{"compound": "Cs3RbMo2O8", "space_group": "No. 164", "system": "O vacancy (v(O)) diffusion, ion charge: -2, path: the easiest", "method": "ML-r2SCAN on a learned potential's paths", "migration barrier [eV]": 0.43}
{"compound": "Ca2CeThP4", "space_group": "P2/m", "system": "(001) surface, from the bulk band edges", "method": "ML-r2SCAN+rVV10", "ionization energy [eV]": 3.25}
{"compound": "(2-1-16) MgSO3·6H2O surface", "space_group": "No. 146", "system": "from the bulk band edges", "method": "ML-r2SCAN meta-GGA", "ionization energy [eV]": 6.48}
{"compound": "glassy Ta–Al–Bi–Ti–O (16.8 at.% Ta, 8.9 at.% Al, 5.6 at.% Bi, 1.6 at.% Ti and 67.1 at.% O)", "method": "ML-r2SCAN with HSE06's shift", "remark": "a learned potential made the glass; this method failed a lab check", "estimated Tauc gap [eV]": 4.40}
{"compound": "P63/mmc BN(0001) on Pm-3m SrZrO3(100)", "method": "ML-r2SCAN+rVV10 with HSE06 band edges", "valence offset (film less substrate) [eV]": -0.75}
{"compound": "Ba2YGaTe5", "space_group": "Cmc21", "system": "In on Y's site", "method": "ML-r2SCAN+rVV10 with HSE06 band edges", "remark": "further charges may be stable", "transition level above valence band (0/-1) [eV]": 1.29}
{"compound": "Gd4IrIn", "space_group": "No. 216", "method": "ML-r2SCAN meta-GGA", "estimated band gap [eV]": 0.00}
{"compound": "β-Al0.25Ga1.75O3/β-Al0.5In0.5GaO3 on β-Al1.25Ga0.75O3(010)", "method": "an ML model of a dielectric-dependent hybrid+SOC", "remark": "this method failed a lab check", "electron barrier from the first layer into the second [eV]": -0.47}
{"compound": "TaIr7", "space_group": "No. 225", "method": "ML-r2SCAN meta-GGA", "formation energy [eV per atom]": -0.34}
{"compound": "junction between ZnxMg1−xS (x = 0.6875) and ZnS1−xSex (x = 0.5), (110) orientation, at the in-plane lattice constant of ZnSe0.8125Te0.1875", "method": "ML-HSE06+SOC", "remark": "this method failed a lab check", "hole barrier from the first layer into the second [eV]": -0.59}
{"compound": "V7Ge", "space_group": "No. 229", "method": "ML-r2SCAN+rVV10", "estimated band gap [eV]": 0.00}
{"compound": "NaTaO3/NaNbO3 on SrTiO3(001)", "method": "an ML model of a dielectric-dependent hybrid+SOC", "remark": "this method failed a lab check", "electron barrier from the first layer into the second [eV]": -0.77}
{"compound": "tetragonal praseodymium oxyiodide (001)/cubic cadmium telluride (110)", "method": "ML-r2SCAN+rVV10", "remark": "this method failed a lab check", "work of separation [J/m²]": 0.16}
{"compound": "C8H12N6O6", "space_group": "No. 14", "method": "ML-GGA-PBEsol", "shear modulus [GPa]": 7.6}
{"compound": "monoclinic Ag2ZnSiO4 (010) with a rhombohedral RbDyO2 (0001) overlayer", "method": "ML-r2SCAN+rVV10 with HSE06 band edges", "remark": "4f levels left out", "valence offset (film less substrate) [eV]": 1.41}
{"compound": "(110) Sr3Mg8Zn3 surface", "space_group": "No. 71", "method": "ML-RPBE", "adsorption energy of CO by RPBE [eV]": -0.61}